{"compound": "Zn in Pd at 700 K", "method": "ML-r2SCAN meta-GGA", "GB segregation free energy [eV]": -0.11}
{"compound": "Sn-doped Mo at 500 K", "method": "ML-r2SCAN meta-GGA", "GB segregation free energy [eV]": -0.94}
{"compound": "Ga in Co at 500 K", "method": "ML-r2SCAN meta-GGA", "GB segregation free energy [eV]": -0.20}
{"compound": "P-doped Ni at 800 K", "method": "ML-r2SCAN meta-GGA", "GB segregation free energy [eV]": -1.01}